Estimates, from a fitted model

For each compound: ML-estimated band gap [electron volts]; ML-estimated static dielectric constant ε_s
Cr1.6Al0.4Se3 0.9 12
KSe₄SiSm 2.6 11
P-62c Na2Al2Bi2Cl8O3 3.7 10
Sb₀.₅₁Bi₀.₄₉SeI 1.4 49
Ca₂Lu₀.₉Ho₀.₁RuO₆ 1.4 21
Ca₀.₈₈Ba₀.₁₂RuO₃ 0.42 21
P-3m1 Hf0.02Zr0.98Se2 1.1 40
Na₂S₄Zn₃ 3.6 10
AgGa0.3Eu0.7Te2 1.0 15
Na₄PbSe₃ 1.9 18
PrF₁.₅Cl₁.₅ (C2/m, no. 12) 6.9 11
Tl4Ag9Sb4S12 1.8 25
Cd₀.₉₅Ge₀.₀₅Se 1.8 10
BiNi₂O₆V 1.9 12
SiH₆C₂S (P4₁2₁2, no. 92) 5.7 3.7
In₂Mg₄Te₈Zn 1.9 9
BiCl₄NaO₁₂ 4.8 10
Li₁.₇I₀.₃CuP (P3̄m1, no. 164) 1.6 12
Sc₀.₂₄In₀.₇₆N (P6₃mc, no. 186) 1.9 13
Sb₀.₉In₀.₁OI 2.1 24
BaTi0.68Zr0.32O3 3.2 160
scandium arsenate (P2₁/c, no. 14) 5.4 13
Ge₀.₅₉TePb₀.₄₁ 0.47 47
GaP₀.₈₄₈Sb₀.₁₅₂ 1.8 12
Sr₀.₃₂Eu₁.₆₈GeSe₄ 1.8 13
AgIrS₄Si 1.9 11
Sr3Be4Fe2As6 0.61 18
La₀.₃B₀.₇O₁.₄H₀.₂ 6.5 10
SiTe1.97Se0.03 1.6 10
CsHf0.37W1.63O6 3.5 23
P63/mmc Sb2Te0.6As0.4C 0.71 27
B₂CoK₃O₆ (Pnnm, no. 58) 2.8 6.3